Mn2Ga3B2 (Cmmm); ML-DFT-r2SCAN; bulk modulus 111 GPa